Surrogate-model predictions

According to ML-predicted r²SCAN+rVV10, a rock-salt TmN (100)/rhombohedral RbLaO2 (10-14) stack has a W_sep of 0.68 J/m².
At the ML-predicted r²SCAN+rVV10 level, a WC-type MoP (10-11)/tetragonal ZnF2 (110) stack (remark: this method failed a lab check: work of separation) shows a W_sep of 1 J/m².